Estimates for ideal, clean interfaces

With ML-r2SCAN+rVV10, we obtain for CdBr2(0001) (P63mc) with a Cs2SnCl6(111) (Fm-3m) overlayer an ideal work of separation of 0.22 J/m2.
With ML-r2SCAN+rVV10, we obtain for YGe(001) (Cmcm) with a SrPd5(10-10) (P6/mmm) overlayer an ideal work of separation of 3.65 J/m2.
Calculations on Pb2ZrTiO6(100) (I4mm) [perovskite (110)] with a LaCu2(10-11) (P6/mmm) overlayer with ML-r2SCAN+rVV10 (remark: this method failed a lab check: work of separation) yield an ideal work of separation of 2.12 J/m2.
Calculations on the Pb(111)/W-ended W2B(001) interface with ML-r2SCAN+rVV10 (remark: this method has passed no lab check, and failed one on pairs that react) yield an ideal work of separation of 2.57 J/m2.
With ML-r2SCAN+rVV10, we obtain for TiGa3(101) (I4/mmm) with a BaPd(010) (Cmcm) overlayer an ideal work of separation of 1.61 J/m2.
Calculations on Cu(110) (Fm-3m) with a MgPd(110) (Pm-3m) overlayer with ML-r2SCAN+rVV10 yield an ideal work of separation of 2.86 J/m2.
Calculations on Cr(110) (Im-3m) with a V8N(100) (P42/mnm) overlayer with ML-r2SCAN+rVV10 yield an ideal work of separation of 5.09 J/m2.
With ML-r2SCAN+rVV10, we obtain for Ba2ZnAs2(010) (Ibam) with a NiSi(001) (Pnma) overlayer (remark: this method failed a lab check: work of separation) an ideal work of separation of 1.27 J/m2.
With ML-r2SCAN+rVV10, we obtain for NbTe2(20-1) (C2/m) with a TiSi(001) (Pnma) overlayer an ideal work of separation of 1.4 J/m2.
Calculations on MoTe2(0001) (P63/mmc) with a Hf(10-11) (P63/mmc) overlayer with ML-r2SCAN+rVV10 (remark: this method failed a lab check: work of separation) yield an ideal work of separation of 1.56 J/m2.
Calculations on P42/mnm RuO2(110) on Im-3m W(110) with ML-r2SCAN+rVV10 yield an ideal work of separation of 3.9 J/m2.
With ML-r2SCAN+rVV10, we obtain for TaB2(10-11) (P6/mmm) with a TbZn(110) (Pm-3m) overlayer an ideal work of separation of 2.81 J/m2.
Calculations on ScAl3(100) (Pm-3m) with a ZrTe3(001) (P21/m) overlayer with ML-r2SCAN+rVV10 yield an ideal work of separation of 1.1 J/m2.
Calculations on SiS2(010) (Ibam) with a HfH2(101) (I4/mmm) overlayer with ML-r2SCAN+rVV10 (remark: this method failed a lab check: work of separation) yield an ideal work of separation of 0.36 J/m2.
Calculations on PrPt2(110) (Fd-3m) with a ZrSi2(001) (Cmcm) overlayer with ML-r2SCAN+rVV10 yield an ideal work of separation of 3.34 J/m2.
With ML-r2SCAN+rVV10, we obtain for Nb3Si2(100) (P4/mbm) with a TiAl3(101) (I4/mmm) overlayer an ideal work of separation of 3.84 J/m2.
Calculations on Ir(111) (Fm-3m) with a Na(110) (Im-3m) overlayer with ML-r2SCAN+rVV10 yield an ideal work of separation of 1.93 J/m2.
With ML-r2SCAN+rVV10, we obtain for Ta2N(11-2-1) (P-31m) with a SrSn2As2(0001) (R-3m) overlayer an ideal work of separation of 1.42 J/m2.
With ML-r2SCAN+rVV10, we obtain for R-3c GaF3(01-12) on Pnma CaSnO3(010) an ideal work of separation of 0.79 J/m2.
With ML-r2SCAN+rVV10, we obtain for Ag2ZnSiS4(010) (Pc) with a GaSe(0001) (P63/mmc) overlayer an ideal work of separation of 0.29 J/m2.
Calculations on P6/mmm YGa2(0001) on P4/nmm InBi(102) with ML-r2SCAN+rVV10 yield an ideal work of separation of 1.77 J/m2.
With ML-r2SCAN+rVV10, we obtain for CuAlO2(10-10) (P63/mmc) with a ScPd3(100) (Pm-3m) overlayer (remark: this method failed a lab check: work of separation) an ideal work of separation of 1.75 J/m2.
Calculations on InTe(111) (Fm-3m) with a Hf2S(0001) (P63/mmc) overlayer with ML-r2SCAN+rVV10 yield an ideal work of separation of 2.55 J/m2.
Calculations on HfO2(100) (Pca21) with a Cu2ZnGeS4(001) (I-42m) overlayer with ML-r2SCAN+rVV10 yield an ideal work of separation of 1.03 J/m2.
Calculations on P63/mmc Mg(0001) on P-43m Cu3TaS4(110) with ML-r2SCAN+rVV10 (remark: this method failed a lab check: work of separation) yield an ideal work of separation of 0.87 J/m2.
Calculations on Cu(110) (Fm-3m) with a Nb3Pt(100) (Pm-3n) overlayer with ML-r2SCAN+rVV10 yield an ideal work of separation of 3.81 J/m2.
Calculations on ZrTe3(10-1) (P21/m) with a NbTe4(110) (P4/mcc) overlayer with ML-r2SCAN+rVV10 yield an ideal work of separation of 0.29 J/m2.
Calculations on PdCu3(100) (Pm-3m) with a Cr5B3(001) (I4/mcm) overlayer with ML-r2SCAN+rVV10 yield an ideal work of separation of 4.8 J/m2.
With ML-r2SCAN+rVV10, we obtain for MoC(10-11) (P-6m2) with a Cr5B3(001) (I4/mcm) overlayer an ideal work of separation of 5.56 J/m2.
Calculations on Fddd RuAl2(101) on Fm-3m Ar(100) with ML-r2SCAN+rVV10 yield an ideal work of separation of 0.17 J/m2.
With ML-r2SCAN+rVV10, we obtain for P6222 NbGe2(10-10) on Fm-3m Co2MnSi(110) an ideal work of separation of 3.2 J/m2.
With ML-r2SCAN+rVV10, we obtain for Ce(001) on O-ended PdCoO2(0001) (delafossite structure) (remark: this method has passed no lab check, and failed one on pairs that react) an ideal work of separation of 5.43 J/m2.